ML-r2SCAN meta-GGA predicts that the Sr-Ag-Al-Ga compound Sr2Ag4AlGa3 (No. 115) has a lowest plasma frequency of 4.2 eV.
ML-r2SCAN meta-GGA predicts that the Hf-Pd-Bi compound Hf6PdBi2 (No. 189) has a lowest plasma frequency of 1.5 eV.